Output of a DFT surrogate.

[ML-DFT (r2SCAN)] Y₅FCo₄ [P4/mmm, No. 123]: imaginary part of the relative permittivity at 633 nm = 16.9
[ML-DFT (r2SCAN)] MgZrNi₂ [Fm3̄m, No. 225]: Poisson ratio = 0.314
[ML-r²SCAN+rVV10 shifted to the HSE06 gap] Cs₃TlW₂S₈ [P3̄m1, No. 164]: static refractive index n(0) = 2.29
[ML-DFT (r2SCAN)] Nb₄AlO₂Bi [P6̄m2, No. 187]: interband ε2 at 1.5 eV = 29.1
[ML-DFT (r2SCAN)] Hf₃InO [Pm3̄m, No. 221]: DOS(EF) = 0.77 per eV per atom
[ML-DFT (r2SCAN)] CaPrCuS₃ [C222₁, No. 20]: minimum lattice thermal conductivity = 0.740 W m⁻¹ K⁻¹
[ML-r²SCAN+rVV10] Cr(110) on Si3N4(0001) (β-silicon nitride structure): film–substrate separation = 1.58 Å
[ML-DFT (r2SCAN)] Sc₃CuIn₃Ge₂ [P6̄2m, No. 189]: second-order elastic constant C12 = 65 GPa